Properties predicted by machine learning for possibly hypothetical materials:

crystal & symmetry & theory & optical absorption per unit volume of a small spherical particle in water between 700 and 1350 nm [μm²/μm³] \\
\hline
Al$_{2}$Au$_{2}$Fe & I4/mmm & ML-r²SCAN & 4.63 \\
Co$_{10}$Mg$_{2}$Ca$_{3}$Ge$_{3}$As$_{2}$N$_{5}$ & Cmcm & ML-r²SCAN & 5.47 \\
HfU5Sb4 & C2/m & ML-r²SCAN & 5.07 \\
Sn$_{5}$IrNiYb & Imm2 & ML-r²SCAN & 4.48 \\
ScGa2O2 & P21/c & ML-r²SCAN & 4.86 \\
Sc5In4Re & P4/mmm & ML-r²SCAN & 5.99 \\
GaLa$_{5}$Sr & P4/mmm & ML-r²SCAN & 4.28 \\
Te$_{4}$S$_{3}$ & R$\bar{3}$m & ML-r2SCAN+rVV10 & 3.68 \\
Ni$_{4}$Ti$_{3}$Mg & R$\bar{3}$m & ML-r²SCAN & 7.62 \\
Ga$_{7}$InCa$_{2}$Sr$_{2}$ & Amm2 & ML-r²SCAN & 5.01 \\
La2Sb3Si & Pmm2 & ML-r²SCAN & 5.96 \\
Sn$_{6}$ZrSr & P4/mmm & ML-r²SCAN & 2.87 \\
TaRu2Pt & P4/mmm & ML-r²SCAN & 4.22 \\
Sn$_{2}$Ti$_{5}$C$_{3}$ & R$\bar{3}$m & ML-r²SCAN & 5.76 \\
Ag$_{3}$MgSc$_{4}$ & R$\bar{3}$ & ML-r²SCAN & 8.58 \\
Ga$_{4}$PdRh$_{2}$ & I4/mmm & ML-r²SCAN & 6.17 \\
Ni$_{5}$As$_{2}$P$_{2}$Rh$_{5}$ & P3 & ML-r²SCAN & 5.14 \\
AlTi$_{2}$Si$_{3}$ & P4/mmm & ML-r²SCAN & 4.64 \\
Mg$_{12}$As$_{6}$Ga & R$\bar{3}$ & ML-r²SCAN & 3.90 \\
W$_{6}$Mo$_{3}$Ni$_{2}$AlMn$_{12}$ & P$\bar{3}$m1 & ML-r²SCAN & 3.40 \\
InPd$_{2}$Gd$_{2}$ & P4/mbm & ML-r²SCAN & 6.23 \\
Ni8Si2S & C2/m & ML-r²SCAN & 5.28 \\
Mo$_{2}$TiSi & Cmcm & ML-r²SCAN & 3.66 \\
AuRu$_{2}$Ta & P4/mmm & ML-r²SCAN & 2.98 \\